A fitted model's guesses for possibly hypothetical materials (not simulated directly).

ML-r²SCAN run on TaP in I41md, P and Ta on each other's sites, charge: 0 finished: formation energy of a close antisite pair = 8.12 eV
ML-r²SCAN run on Mo4 O19 Sr7 in C2/m, No. 12, Mo/Sr site exchange, charge: 0 finished: formation energy of a close antisite pair = 3.86 eV
ML-r²SCAN run on Co2 Ge4 Y3 in C2/m, No. 12, Y/Co site exchange, charge: 0 finished: formation energy of a close antisite pair = 2.97 eV
ML-r²SCAN run on CrIr4 in I4/m, Ir and Cr on each other's sites, charge: 0 finished: formation energy of a close antisite pair = 0.71 eV
ML-r²SCAN run on Pd3W in Pnma, Pd and W on each other's sites, charge: 0 finished: formation energy of a close antisite pair = 0.79 eV
ML-r²SCAN run on Mo2 O7 Sr1 in P21/c, No. 14, Sr/Mo site exchange, charge: 0 finished: formation energy of a close antisite pair = 5.30 eV
ML-r²SCAN run on Mo1 S6 Ta3 in P6322, No. 182, Ta/Mo site exchange, charge: 0 finished: formation energy of a close antisite pair = 0.47 eV
ML-r²SCAN run on Au3 Ba6 Zn1 in P21/m, No. 11, Au/Zn site exchange, charge: 0 finished: formation energy of a close antisite pair = -0.01 eV